{"formula": "Cr7(AsO4)6", "sg": "P2_1/m, No. 11", "xc": "ML-r2SCAN+U", "elastic shear modulus [GPa]": 65}
{"formula": "Ca2Pt4Zn3", "sg": "Cmce, No. 64", "case": "neutral Zn vacancy, Zn-rich", "xc": "ML-r2SCAN meta-GGA", "energy of formation [eV]": 1.64}